ML-r2SCAN, quasi-harmonic to first order gives MgNbIrRe in F-43m a mean linear thermal expansion at 300 K by r2SCAN of 7 10⁻⁶/K.
ML-r2SCAN, quasi-harmonic to first order predicts that tetragonal Fe14Ge8Mn3Sn6Ti3 in P-4m2, #115 has a mean linear thermal expansion at 300 K by r2SCAN of 13 10⁻⁶/K.
ML-r2SCAN meta-GGA predicts that tetragonal AgO2 in P4_2/mnm, #136 has a mean linear thermal expansion at 300 K of 10 ppm/K.
ML-r2SCAN, quasi-harmonic to first order predicts that orthorhombic AlC3Hf3NTa2 in Cmmm, #65 has a mean linear thermal expansion at 300 K by r2SCAN of 6 10⁻⁶/K.
ML-r2SCAN, quasi-harmonic to first order predicts that cubic BCo6Sn2 in Fm-3m, #225 has a mean linear thermal expansion at 300 K by r2SCAN of 16 10⁻⁶/K.
ML-r2SCAN meta-GGA gives orthorhombic AsO5P in P2_12_12_1, #19 a mean linear thermal expansion at 300 K of 5 ppm/K.
ML-r2SCAN, quasi-harmonic to first order predicts that orthorhombic Be6GeO8 in Aem2, #39 has a mean linear thermal expansion at 300 K by r2SCAN of 5 10⁻⁶/K.
ML-r2SCAN, quasi-harmonic to first order predicts that orthorhombic Au2CaIn in Pca2_1, #29 has a mean linear thermal expansion at 300 K by r2SCAN of 19 10⁻⁶/K.
ML-r2SCAN meta-GGA gives cubic CNb2 in Fd-3m, #227 a mean linear thermal expansion at 300 K of 4 ppm/K.
ML-r2SCAN, quasi-harmonic to first order predicts that hexagonal AlAs3GeO10 in P6_3, #173 has a mean linear thermal expansion at 300 K by r2SCAN of 5 10⁻⁶/K.
ML-r2SCAN, quasi-harmonic to first order predicts that orthorhombic Ag2SnSr3 in Cmmm, #65 has a mean linear thermal expansion at 300 K by r2SCAN of 21 10⁻⁶/K.
ML-r2SCAN meta-GGA predicts that cubic Ba2CaSe6Te in Fm-3m, #225 has a mean linear thermal expansion at 300 K of 19 ppm/K.
ML-r2SCAN, quasi-harmonic to first order predicts that Y9Ta21W7C22 in Fm-3m has a mean linear thermal expansion at 300 K by r2SCAN of 5 10⁻⁶/K.
ML-r2SCAN+U predicts that rhombohedral CrGaO3 in R-3c, #167 has a mean linear thermal expansion at 300 K of 6 ppm/K.
ML-r2SCAN+U predicts that orthorhombic BaCoO2 in Cmcm, #63 has a mean linear thermal expansion at 300 K of 13 ppm/K.
ML-r2SCAN, quasi-harmonic to first order gives cubic InMoTi2 in Fm-3m, #225 a mean linear thermal expansion at 300 K by r2SCAN of 8 10⁻⁶/K.